Estimates, from a fitted model

# ML-estimated electronic permittivity; ML-estimated formation enthalpy [eV per atom]; ML-estimated bulk modulus [GPa]; ML-estimated thermal conductivity κ [W/(m K)]; ML-estimated modulus of rigidity [GPa]
Sr2Bi2S3O2 is 8.2 -1.65 47.0 1.14 23.8
Ni0.98Fe0.02O (Fm-3m) is 5.4 -1.26 191 22.2 90
In2CoO4 is 4.09 -1.75 177 7.8 60
Bi4S12Sn3 is 10.4 -0.43 37.8 0.96 21.8
LuBiO3 is 5.1 -2.52 87 1.67 45.9
NaPrO2 is 3.63 -2.94 85 3.08 46.3
LiMnF3 is 2.04 -3.05 74 2.61 33.9
Be3N1.85O0.15 is 4.13 -1.38 213 24.7 172
TeSe2 is 14.0 -0.03 19.2 1.59 14.0
Fe0.874Co0.046O (Fm-3m) is 6.6 -1.49 165 4.65 51
Cs2Ga2Bi2O7 (P321) is 3.48 -1.77 36.9 1.18 18.5
Pb1.83Mg0.62Nb1.38O6.39 is 5.6 -2.29 100 1.16 52
BaCs2SnSe4 is 4.44 -1.39 17.9 0.58 9.1
SmS2 is 8.3 -1.99 85 2.06 43.8
Ag0.3Na0.7Br is 3.12 -1.44 24.2 0.75 10.6
EuZn3BN4 is 6.4 -0.70 141 6.2 65
CsMnO2 is 3.75 -1.93 49.9 2.12 23.2
K3PbI5 is 3.87 -1.28 11.3 0.430 6.2
Pb0.3Sn0.7Se is 27.8 -0.45 49.2 1.01 24.9
GeTe0.9Se0.1 is 37.5 -0.21 36.5 1.26 20.2
Br5PbRb3 is 3.10 -1.64 11.5 0.432 6.1
Ho2Be2Zn6Te11 is 8.3 -0.76 42.2 1.28 22.2
RbC18Cl19 is 3.08 -0.19 10.6 2.10 4.93
Mg2Sb2O7 is 3.41 -2.20 167 4.73 91
P2S5Rh2 is 9.1 -0.55 54 6.6 32.5
selenium hexafluoride is 1.92 -1.62 6.9 1.47 4.27
Be3P2 is 8.2 -0.49 98 19.6 75
I0.94Cl0.06Br is 5.8 -0.14 8.2 0.60 4.75
MgAs2 is 8.7 -0.41 41.1 3.98 19.6
Y4TaS8Cl (Pna2_1) is 6.6 -2.04 66 0.92 32.3
RbAlSe2 is 3.88 -1.37 19.1 1.19 8.7
KC8I3N6 is 3.00 0.40 9.8 2.33 5.00